Rough figures, taken from calculations and perturbed at random

wurtzite GaN [P63mc], Cd on Ga's site next to interstitial Li by approximate HSE06 -> donor ionization energy (0/+1) 3.02 eV
o-hafnium oxide [Pca2_1], oxygen divacancy (V_O–V_O) by approximate HSE06 -> pairing energy (Fermi level at the host's own trapped hole's level, positive = bound) 0.04 eV
diamond cubic silicon [Fd-3m], carbon-zinc pair (C_i–Zn_Si) by approximate HSE06 (remark: Zn_Si–C_i can rearrange into a lower defect) -> pairing energy (Zn_Si^{-1} + C_i^{0} -> (Zn_Si–C_i)^{-1}, positive = bound) 1.18 eV
beta-gallium oxide [C2/m], vacancy-nitrogen pair (V_Ga–N_O) by approximate HSE06 (remark: N_O–v_Ga can rearrange into a lower defect; v_Ga can rearrange into a lower defect) -> pairing energy (N_O^{0} + V_Ga^{-3} -> (N_O–V_Ga)^{-3}, positive = bound) -0.17 eV
wurtzite aluminum nitride [P6_3mc], carbon-carbon pair (C_N–C_N) by approximate HSE06 -> (0/+2) thermodynamic transition level above the valence band edge 1.01 eV
4H-silicon carbide, vacancy-fluorine pair (V_Si–F_C) by approximate HSE06 -> (+1/+2) thermodynamic transition level above the valence band edge 1.02 eV
alpha-alumina, oxygen-chlorine pair (O_i–Cl_O) by approximate HSE06 -> pairing energy (Cl_O^{+1} + O_i^{0} -> (Cl_O–O_i)^{+1}, positive = bound) 0.7 eV
A-lanthanum oxide, strontium-nitrogen pair (Sr_La–N_O) by approximate HSE06 (remark: N_O(+4) may not be converged) -> pairing energy (N_O^{+4} + Sr_La^{-1} -> (N_O–Sr_La)^{+3}, positive = bound) 0.81 eV